Machine-learning estimates, not calculations

Pm-3m MgAu(111) on Pnma MoO3(100) by ML-estimated r2SCAN+rVV10 (remark: this method failed a lab check: work of separation) → work of separation W_sep 1.73 J/m²
I4/mcm V5Si3(110) on P63mc BeO(11-20) by ML-estimated r2SCAN+rVV10 (remark: this method failed a lab check: work of separation) → work of separation W_sep 1.52 J/m²
hexagonal ruthenium (0001)/monoclinic Al₂Ge₂O₇ (111̄) junction by ML-estimated r2SCAN+rVV10 (remark: this method failed a lab check: work of separation) → work of separation W_sep 1.25 J/m²
P-6m2 LiPd(10-10) on Fm-3m TaC(100) by ML-estimated r2SCAN+rVV10 → work of separation W_sep 2.46 J/m²
face-centered cubic gold (100)/rhombohedral silver indium oxide (011̄2) junction by ML-estimated r2SCAN+rVV10 (remark: this method failed a lab check: work of separation) → work of separation W_sep 1.26 J/m²
orthorhombic platinum silicide (011)/hexagonal molybdenum phosphide (101̄1) junction by ML-estimated r2SCAN+rVV10 → work of separation W_sep 2.78 J/m²
Fm-3m NiSi2(111) on Fd-3m Si(111) by ML-estimated r2SCAN+rVV10 (remark: this method failed a lab check: work of separation) → work of separation W_sep 2.81 J/m²
hexagonal neodymium (0001)/cubic YNiBi (100) junction by ML-estimated r2SCAN+rVV10 (remark: this method failed a lab check: work of separation) → work of separation W_sep 2.04 J/m²